Estimates, from a fitted model

# ML-estimated volume per atom [Å³]; ML-estimated modulus of rigidity [gigapascals]; ML-estimated θ_D [kelvins]; ML-estimated thermal conductivity [W/mK]
Na₃Nb₅H₂₄O₂₆ [P-1, triclinic], 9.69, 18.7, 384, 1.0
K₂MgC₄H₂₀N₄, 9.90, 9.5, 366, 1.9
CaP₃ (calcium triphosphide) [C2/m, monoclinic], 20.1, 31.8, 365, 3.6
Sr₀.₀₈₃Mn₀.₇₄₇Ga₀.₉₃Bi₁.₉₉Te₅, 31.0, 18.2, 161, 0.8
Rb2Zr7F18 [R-3], 14.93, 28.1, 317, 1.9
GdMnSb₀.₅P₀.₅O, 18.46, 38.0, 274, 3.3
Mg₀.₀₂₉₄Fe₂.₃₉₇Mn₀.₅₅₈₆O₄, 10.61, 58, 518, 6.7
HgHI, 27.9, 5.2, 92.5, 0.78
Mg3SiPt2, 16.73, 58, 326, 33
ZnAlH4O2F5, 9.38, 27.2, 436, 2.1
BaTlPO₄, 16.88, 21.1, 244, 1.4
RbCr₂H₄InO₁₀, 12.80, 16.2, 297, 1.7
CsYZnS3, 26.7, 19.3, 232, 1.3
NaVNiO₄, 11.89, 43.9, 487, 3.7
Cd₀.₆₄Cu₀.₃₆S, 21.7, 20.3, 238, 2.9
Fe3C4, 8.55, 117, 650, 17
Ca₂Si₅O₁₂, 10.28, 80, 716, 4.3
Cu₆H₁₅C₆NO₅, 10.26, 11.5, 309, 1.6
BaPH₃S₄, 20.1, 9.9, 221, 1.3
Cs₃TlInBr₉, 36.8, 6.5, 117, 0.34
BaSr₄Co₂N₄, 22.0, 25.4, 267, 1.6
Tb₃Cl₂Se₂TaO₄, 17.99, 39.2, 266, 1.6
Nd₂BiS₂, 26.7, 27.4, 203, 9
Cs3MgCo5O10, 15.71, 27.8, 296, 2.8
Mg₂SiIr₅Zr₂, 15.43, 102, 323, 20
Ca₃AgBCO₇, 12.34, 33.0, 410, 1.2
Yb₂AlGe₂, 20.9, 39.4, 246, 7.3
Yb5Ti2Ge6, 20.7, 45.4, 267, 2.6
Na₂GePbS₄ [P2₁/c, monoclinic], 23.6, 14.6, 217, 0.9
Ca₂Pb₂DyCd₃O₈, 15.14, 45.3, 314, 1.2
BaNbVO(PO4)2, 13.58, 44.9, 416, 2.3
KPPdF₆, 15.48, 9.2, 213, 1.3